Estimated by a model fitted to DFT

Crystal & Functional & Remark & Result \\
\hline
YSi (111) with a Be (0001) overlayer & ML-predicted r²SCAN+rVV10 & this method has passed no lab check, and failed one on pairs that react & separation work 2.1 J/m² \\
cubic YbHg (110)/CuAu-I-type MnPt (001) junction & ML-predicted r²SCAN+rVV10 & - & ideal work of separation (W$_{sep}$) 2.43 J/m² \\
P3121 AlPO4(0001) on Pnma NdBO3(100) & ML-predicted r²SCAN+rVV10 & - & ideal work of separation (W$_{sep}$) 1.91 J/m² \\
4H-CdBr$_2$ (0001)/hexagonal MoSe$_2$ (0001) junction & ML-predicted r²SCAN+rVV10 & - & ideal work of separation (W$_{sep}$) 0.25 J/m² \\
Co2Si-type Ni$_2$Ge (101)/body-centered cubic Mo (111) junction & ML-predicted r²SCAN+rVV10 & - & ideal work of separation (W$_{sep}$) 4.1 J/m² \\
tetragonal PrOI (001)/orthorhombic Sr$_2$In$_2$O$_5$ (100) junction & ML-predicted r²SCAN+rVV10 & - & ideal work of separation (W$_{sep}$) 0.79 J/m² \\
Im-3m Ir3Ge7(100) on Fm-3m ErAs(100) & ML-predicted r²SCAN+rVV10 & - & ideal work of separation (W$_{sep}$) 1.47 J/m² \\
VN (110) with a CuAu (101) overlayer & ML-predicted r²SCAN+rVV10 & this method has passed no lab check, and failed one on pairs that react & separation work 2.25 J/m² \\
SrO-terminated SrTiO$_3$ (001) with a Cu$_3$Au (111) overlayer & ML-predicted r²SCAN+rVV10 & this method failed a lab check: a work of adhesion's change between two substrates & separation work 0.82 J/m² \\
Fd-3m PrMg2(110) on Imma BaAg2(112) & ML-predicted r²SCAN+rVV10 & - & ideal work of separation (W$_{sep}$) 1.58 J/m² \\
cubic ZrRh$_3$ (100)/tetragonal MnIr (112) junction & ML-predicted r²SCAN+rVV10 & - & ideal work of separation (W$_{sep}$) 4.54 J/m² \\
full-Heusler Co$_2$MnGe (111)/hexagonal Ti (0001) junction & ML-predicted r²SCAN+rVV10 & - & ideal work of separation (W$_{sep}$) 5.34 J/m² \\